Approximate values from a learned model for possibly hypothetical materials (not calculations):

| Compound | Symmetry | Theory | Remark | Estimated band gap [eV] |
|---|---|---|---|---|
| monoclinic NbCoLaBaO6 | #4 | ML-HSE06 | - | 3.74 |
| triclinic SnPd2S12 | #2 | ML-G0W0 with spin-orbit coupling | - | 1.97 |
| triclinic MnCe8B8F31 | #1 | ML-HSE06 | - | 2.15 |
| monoclinic V24Bi7AsO72 | #5 | ML-HSE06 | - | 3.40 |
| monoclinic TiAg2SeTe2 | #9 | ML-HSE06 | - | 1.01 |
| monoclinic Al5LaN6 | #12 | ML-HSE06 | - | 2.87 |
| tetragonal V3Cs2Fr4Br18 | #122 | ML-HSE06 | - | 1.26 |
| triclinic Al3PdF12 | #2 | ML-HSE06 | - | 2.93 |
| tetragonal Sr3BN3 | #123 | ML-HSE06 | - | 1.28 |
| monoclinic Y6Ge2AsSe3 | #12 | ML-HSE06 | - | 0.00 |
| Li4CdSn2Te3Se4 | C2 | ML-HSE06 | - | 2.20 |
| rhombohedral Sm4Ge3S12 | #161 | ML-HSE06 | 4f levels left out | 3.00 |
| Ca8Mg2Si4GeN13 | Cm | ML-HSE06 | - | 1.65 |
| monoclinic MnYbGe2O7 | #5 | ML-HSE06 | - | 2.83 |
| tetragonal Mg4GeO5 | #139 | ML-HSE06 | - | 1.85 |
| trigonal LaGaIn2Te3 | #164 | ML-HSE06+D3 | - | 0.42 |
| C10H10NaF6Nb4PS | P21212 | ML-HSE06 | - | 2.03 |
| LiMgZnAlS4 | Pc | ML-HSE06 | - | 4.56 |
| monoclinic V2La5KO13 | #12 | ML-HSE06 | - | 4.46 |
| rhombohedral Sc5Y6Sb4As4 | #160 | ML-HSE06 | - | 0.00 |
| Na2YSbTe4 | P2/m | ML-HSE06+D3 | - | 1.57 |
| NiBO3 | R-3 | ML-HSE06 | - | 1.35 |
| monoclinic NbTi3FeO10 | #4 | ML-HSE06 | - | 3.53 |
| monoclinic CdAg2GeS4 | #7 | ML-HSE06 | - | 2.04 |